Q: What does ML-DD-r2SCANH give for MgFe12C2 in Imma?
A: The predicted band gap Eg is 0.82 eV.

Task: estimate the ML-DFT (r2SCAN) result for Ag3AuO2F5 in P1.
Answer: incompressibility 44.8 GPa

Q: What does ML-DFT (r2SCAN) give for a neutral Se vacancy in Ag2MgSiSe4 in Pc (Se-rich)?
A: The formation enthalpy is 2.41 eV.

Q: What does ML-r2SCAN+rVV10 give for a (332) slab of W2Ni in I4/mcm?
A: The γ_surf is 3.60 J/m².

Q: What does ML-hybrid DFT (HSE06) give for Al on Zn's site in CdZnS2 in Pna21 (remark: further charges may be stable)?
A: The (+/0) CTL above the VBM is 2.69 eV.

Q: What does ML-r2SCAN+rVV10 give for tetragonal MgTa2O6(100) covered by tetragonal Ba2SnO4(001) (remark: this method failed a lab check)?
A: The ideal work of separation is 0.40 J/m².

Q: What does ML-r2SCAN with HSE06's shift give for Ag78In12Ge10 glass (remark: a learned potential made the glass; this method failed a lab check)?
A: The predicted Eg (Tauc) is 1.89 eV.

Q: What does ML-r2SCAN+rVV10 give for amorphous As52Se48 (remark: a learned potential made the glass)?
A: The formation energy relative to the pure elements is 0.00 eV per atom.

Task: estimate the ML-DFT (r2SCAN) result for Ca3Am2Cd3O12 in P2_1.
Answer: effective hole mass 7.5 m_0

Task: estimate the ML-DFT (r2SCAN) result for a neutral vacant Sb site in Ho2Ta3Nb4Sb4Pd5 in I4/mmm (Sb-rich regime).
Answer: formation enthalpy 3.66 eV

Task: estimate the ML-r2SCAN on a learned potential's paths result for Cd vacancy (Va_Cd) diffusion in cadmium metatitanate in Cm (ion charge: 2, path: the easiest).
Answer: activation energy for migration 1.00 eV

Task: estimate the ML-r2SCAN+rVV10 result for bilayer Sr(OH)2 (remark: this method failed a lab check).
Answer: W_sep 0.477 J/m²

Task: estimate the ML-DFT (r2SCAN) result for Co2MgAl in Fm-3m.
Answer: intraband plasma frequency 4.46 eV

Q: What does ML-r2SCAN+rVV10 give for a (010) slab of Y3ThSb4 in Cmmm?
A: The WF is 3.67 eV.

Task: estimate the ML-r2SCAN with hybrid band edges result for Ge7Sn covered by amorphous Sr2Y2O5 (remark: a learned potential made the glass; this method failed a lab check).
Answer: conduction band offset (Sr2Y2O5 relative to Ge7Sn) 2.59 eV

Q: What does ML-r2SCAN+rVV10 with HSE06 band edges give for the Ti2CCl2/ML InSe junction (remark: this method failed a lab check)?
A: The electron injection barrier is 0.70 eV.